ML-RPBE gives the VNi2O4 (311) surface (space group Fd-3m) a N adsorption energy (RPBE) of 0.57 eV.
ML-r2SCAN predicts that Ru2Mo2Ca6O17 (space group I4mm) has a rigidity modulus of 65 GPa.
ML-RPBE gives the Au12Rh5La2 (10-11) surface (space group R-3m) an O adsorption energy (RPBE) of 0.45 eV.
ML-r2SCAN predicts that amorphous Ta19.4Al12.9O67.7 (remark: a learned potential made the glass) has a static dielectric constant of 13.1.
ML-r2SCAN gives Li4GeRuO6 (space group C2) a mh of 4.3 m₀.
ML-r2SCAN+rVV10 with HSE06 band edges predicts that monolayer SnO on IrO2(110) (remark: this method failed a lab check) has an electron barrier height of 2.24 eV.
ML-r2SCAN+rVV10 predicts that Ag3Li3P2 (space group R-3m) has a κL (avg., isotopically pure, 300 K, r2SCAN-BTE) of 1.49 W/m·K.
ML-r2SCAN gives Cl in Ag at 700 K a grain-boundary segregation free energy ΔG_seg of -0.48 eV.
ML-r2SCAN gives the KCa3NaSe3 (100) surface (space group Pban) an E_surf of 0.36 J m⁻².
ML-PBEsol+U gives Magnéli phase V4O7 (remark: without LO-TO splitting) a highest-frequency Γ mode without LO–TO splitting of 723 1/cm.
ML-HSE06 with spin–orbit coupling predicts that Hg0.375Zn0.625Te/MgSe0.4375Te0.5625 on Zn0.125Cd0.875Se(001) (remark: this method failed a lab check) has a conduction band offset of MgSe0.4375Te0.5625 with respect to Hg0.375Zn0.625Te of 0.72 eV.
ML-r2SCAN with HSE06's shift gives amorphous iron-germanium-tellurium-selenium (14 at.% Fe, 38 at.% Ge, 34 at.% Te and 14 at.% Se) (remark: a learned potential made the glass; this method failed a lab check) a predicted Tauc band gap of 0.75 eV.